{"compound": "a-In19Ga76S5", "method": "ML-r²SCAN+rVV10", "remark": "a learned potential made the glass", "ρ [g cm⁻³]": 5.9}
{"compound": "amorphous 78.9ZrO2–6.7La2O3–10WO3–4.4Lu2O3 (mol%)", "method": "ML-r²SCAN+rVV10", "remark": "a learned potential made the glass", "ρ [g cm⁻³]": 6.1}
{"compound": "amorphous Mo72Zr18Ca10 oxide", "method": "ML-r²SCAN+rVV10", "remark": "a learned potential made the glass", "ρ [g cm⁻³]": 4.7}
{"compound": "amorphous 66.1Ta2O5–17.4Bi2O3–16.5SiO2 (mol%)", "method": "ML-r²SCAN+rVV10", "remark": "a learned potential made the glass", "ρ [g cm⁻³]": 7.4}
{"compound": "amorphous 55HfO2–25TiO2–20SrO (mol%)", "method": "ML-r²SCAN+rVV10", "remark": "a learned potential made the glass", "ρ [g cm⁻³]": 7.0}
{"compound": "a-As4Te78Se18", "method": "ML-r²SCAN+rVV10", "remark": "a learned potential made the glass", "ρ [g cm⁻³]": 5.5}
{"compound": "amorphous Co77Hf10Si13", "method": "ML-r2SCAN", "remark": "a learned potential made the glass", "ρ [g cm⁻³]": 9.4}
{"compound": "Fe67B13La20 amorphous alloy", "method": "ML-r2SCAN", "remark": "a learned potential made the glass", "ρ [g cm⁻³]": 6.8}